# Machine-learning estimates for real and hypothetical materials

According to ML-r2SCAN+rVV10 with HSE06 band edges, the point defect Ru<sub>O</sub> in SiSeO (space group P2<sub>1</sub>/c) (in the growth that favours it most) (remark: further charges may be stable) has a defect formation enthalpy with the Fermi energy at midgap of 3.23 eV.
At the ML-r2SCAN+rVV10 level, 2L-PtI<sub>2</sub> (remark: this method failed a lab check) shows a work of separation of 0.313 J/m².